| Compound | Theory | Remark | Electron barrier [eV] |
|---|---|---|---|
| 1L Sb2Te3/ZrSiSe interface | ML-r2SCAN+rVV10 with HSE06 band edges | this method failed a lab check | 0.3 |
| 1L MoS2/Ta2Se interface | ML-r2SCAN+rVV10 with HSE06 band edges | this method failed a lab check | 0.1 |
| monolayer BiOBr on graphite | ML-r2SCAN+rVV10 with HSE06 band edges | this method failed a lab check | -0.2 |
| 1L ZrS2/In(001) interface | ML-r2SCAN+rVV10 with HSE06 band edges | this method failed a lab check | 0.3 |
| 1L MoSSe (S side down)/Al(110) interface | ML-r2SCAN+rVV10 with HSE06 band edges | this method failed a lab check | 0.3 |
| 1L MoSSe (S side down)/VTe2 interface | ML-r2SCAN+rVV10 with HSE06 band edges | this method failed a lab check | 0.5 |
| 1L ZrS3/CuZn(110) interface | ML-r2SCAN+rVV10 with HSE06 band edges | this method failed a lab check | 0.1 |
| monolayer SnSe on Pb(110) | ML-r2SCAN+rVV10 with HSE06 band edges | this method failed a lab check | 0.6 |
| 1L MoSSe (S side down)/TiN(100) interface | ML-r2SCAN+rVV10 with HSE06 band edges | this method failed a lab check | 0.1 |
| 1L PdSe2/Nb(110) interface | ML-r2SCAN+rVV10 with HSE06 band edges | this method failed a lab check | 1.1 |
| 1L PdS2/Pt(111) interface | ML-r2SCAN+rVV10 with HSE06 band edges | this method failed a lab check | 0.8 |
| 1L MoTe2/Pt(100) interface | ML-r2SCAN+rVV10 with HSE06 band edges | this method failed a lab check | 0.8 |
| 1L MoS2/ZrN(100) interface | ML-r2SCAN+rVV10 with HSE06 band edges | this method failed a lab check | 0.2 |
| 1L MoSSe (S side down)/Al(100) interface | ML-r2SCAN+rVV10 with HSE06 band edges | this method failed a lab check | 0.4 |
| 1L phosphorene/Ti3C2Cl2 interface | ML-r2SCAN+rVV10 with HSE06 band edges | this method failed a lab check | 0.7 |
| 1L WS2/Ta2Se interface | ML-r2SCAN+rVV10 with HSE06 band edges | this method failed a lab check | 0.2 |
| 1L PtTe2/IrO2(110) interface | ML-r2SCAN+rVV10 with HSE06 band edges | this method failed a lab check | 0.8 |
| 1L GaTe/Ti(10-10) interface | ML-r2SCAN+rVV10 with HSE06 band edges | this method failed a lab check | 1.2 |
| monolayer PtS2 on ZrSiS | ML-r2SCAN+rVV10 with HSE06 band edges | this method failed a lab check | 0.7 |
| monolayer WSSe (Se side down) on Tl(0001) | ML-r2SCAN+rVV10 with HSE06 band edges | this method failed a lab check | 0.5 |
| 1L SnS2/ZrC(100) interface | ML-r2SCAN+rVV10 with HSE06 band edges | this method failed a lab check | 0.1 |
| 1L PdS2/VSe2 interface | ML-r2SCAN+rVV10 with HSE06 band edges | this method failed a lab check | 1.2 |
| 1L WSSe (Se side down)/Y(0001) interface | ML-r2SCAN+rVV10 with HSE06 band edges | this method failed a lab check | 0.6 |
| 1L ZrSe2/Ni(100) interface | ML-r2SCAN+rVV10 with HSE06 band edges | this method failed a lab check | 0.3 |
| monolayer BiOI on Cd(10-10) | ML-r2SCAN+rVV10 with HSE06 band edges | this method failed a lab check | -0.4 |
| 1L SnO/Au(111) interface | ML-r2SCAN+rVV10 with HSE06 band edges | this method failed a lab check | 1.5 |
| 1L ZrS3/Au(110) interface | ML-r2SCAN+rVV10 with HSE06 band edges | this method failed a lab check | 0.1 |
| 1L PtS2/ZrSiTe interface | ML-r2SCAN+rVV10 with HSE06 band edges | this method failed a lab check | 0.8 |
| 1L α-In2Se3 (tetrahedral In down)/Nb(110) interface | ML-r2SCAN+rVV10 with HSE06 band edges | this method failed a lab check | 0.5 |
| 1L ZrS3/NbC(100) interface | ML-r2SCAN+rVV10 with HSE06 band edges | this method failed a lab check | 0.0 |
| 1L MoS2/TaN(100) interface | ML-r2SCAN+rVV10 with HSE06 band edges | this method failed a lab check | 0.4 |
| 1L BiOCl/Sn(101) interface | ML-r2SCAN+rVV10 with HSE06 band edges | this method failed a lab check | -0.2 |